Estimates, from a fitted model

Columns: ML-estimated band gap [electron-volts]; ML-estimated bulk modulus B [GPa]; ML-estimated characteristic Debye temperature [K]; ML-estimated formation enthalpy [eV/atom]
Na2.92In2.08WO6, 2.27 107 380 -1.9
AlCdAgS3, 2.75 63 240 -0.9
In0.85Ga0.15As, 0.50 61 250 -0.30
Cs2Eu0.3Hg2.7Cl8, 3.06 16.4 130 -1.5
Y1.9Eu0.1Ge2O7, 5.30 150 490 -2.9
GdFe0.9Al0.1O3, 2.30 188 480 -2.9
GaAs0.94Bi0.06, 1.04 73 320 -0.38
AuMg3Te1.7Ti0.3, 0.82 53 220 -0.68
Gd2.2Tb1.8S6, 2.10 82 280 -2.3
Rb2Be(SeO3)2, 5.24 30.2 280 -1.7
Bi2Te2.73Se0.27, 0.20 36.5 160 -0.17
Mg0.4Zn0.6Se, 3.28 57 260 -1.1
Dy0.1Yb0.9VO4, 3.74 141 420 -3.1
BaAuI3.5Cl1.5O15, 2.70 26.2 200 -0.53
GdPdO3, 1.00 167 370 -2.2
In0.9Ga0.1N, 1.12 135 400 -0.14
MoSe1.95S0.05, 1.48 46.0 260 -0.80
CsReBr0.6O3.4, 3.56 14.6 150 -1.9
CaCu3Fe4O12, 0.22 199 590 -1.5
Zr3SnO8, 5.00 192 530 -3.3
Fe0.918Ta0.102Se, 0.55 36.6 210 -0.43
K0.92Rb0.08Fe2BiO5, 1.82 90 350 -1.6
Sr3Si0.6Ti1.4O5F4, 3.49 90 420 -3.7
FeGa2.22Al0.78, 0.32 102 420 -0.24